Surrogate-model predictions for real and hypothetical materials (not first-principles results):

ML-DFT-r2SCAN gives KZnB3O6 (P-1) an electronic permittivity of 2.5.
ML-DFT-r2SCAN predicts that CaSiO3 (Cmce) has an electronic permittivity by r2SCAN of 3.1.
ML-DFT-HSE06 gives GaF2 (Pnma) an electronic permittivity of 2.7.
ML-DFT-r2SCAN predicts that MnAu2(SO4)4 (Fdd2) has an electronic permittivity of 3.4.
ML-DFT-r2SCAN gives CaZrGeO5 (P1) an electronic permittivity by r2SCAN of 3.7.
ML-r2SCAN and HSE06 predicts that RbPbNb3WO12 (R3m) has an electronic permittivity of 5.0.
ML-DFT-r2SCAN gives Ca5Mg3Al2Bi6Sb2 (Cm) an electronic permittivity of 13.
ML-DFT-HSE06 gives Ba3Ti5O12 (P1) an electronic permittivity of 5.5.
ML-DFT-HSE06 predicts that Tm2Cu(SO4)2(TeO3)2 (P-1) has an electronic permittivity of 3.3.
ML-r2SCAN and HSE06 predicts that EuGa3(BO3)4 (C2) has an electronic permittivity of 3.4.
ML-r2SCAN and r2SCAN+rVV10 predicts that Bi3InGe2Se8 (C2/m) has an electronic permittivity of 15.
ML-DFT-r2SCAN predicts that Cs4Sr2ZrNbO7N (Pc) has an electronic permittivity by r2SCAN of 3.6.
ML-DFT-HSE06 gives KMgI3 (Pm-3m) an electronic permittivity of 3.9.
ML-DFT-r2SCAN predicts that NaGdSiS4 (P21) has an electronic permittivity by r2SCAN of 4.7.
ML-DFT-r2SCAN gives Mg3AlInSe6 (R3) an electronic permittivity by r2SCAN of 5.0.
ML-DFT-r2SCAN gives Ba2CaGe2OS6 (P-421m) an electronic permittivity of 4.3.